Estimates, from a fitted model

For each compound: ML-estimated point of fusion [K]; ML-estimated Debye temperature [kelvins]; ML-estimated mean atomic volume [Å³]
Rb3TbI6: 933, 105, 47.9
VBr3O: 392, 139, 26.8
KCr3Cl10: 761, 235, 23.2
RbIBr2: 522, 108, 37.8
VSiPd: 1674, 420, 13.98
Rb2LaBr5: 914, 146, 35.8
Ba2Sb: 1494, 160, 41.9
VAl: 1846, 537, 14.58
Ba2F33Sb4Tm3: 790, 254, 15.33
Ge3W5: 2096, 370, 15.02
SrSiS3: 1282, 290, 23.8
SrTaCl2F9: 520, 197, 16.92
CeGa (space group Pnma): 1416, 230, 26.2
BiO: 1064, 191, 17.99
Ca6Lu6Se2S13: 1994, 287, 23.9
Ho26Pt8Sb9: 1888, 205, 25.4
SbF5: 374, 234, 15.06
SnHgBr3: 467, 109, 33.5
Na2LiSb: 1011, 282, 24.9
Zn2OF2: 1422, 413, 11.28
Nb2Cu: 1606, 338, 15.93
GaGeTe3: 840, 181, 29.8
Cu6Zn3Al: 1077, 327, 12.74
Si3Ir5: 1884, 309, 13.58
Cl14PdRb6Tb2: 851, 167, 31.1
CsF6InRb2 (space group Fm-3m, no. 225): 1259, 218, 20.4
Tm6Tl3CrS12: 1637, 225, 23.7
Cs2HgP4S8: 740, 160, 27.3
Ba2ClN: 1411, 203, 27.5
GdCr1.01O0.0105S0.0045: 1332, 217, 22.1
Zr1.007S1.7Se0.3: 1580, 265, 23.0
FeI3: 619, 120, 35.6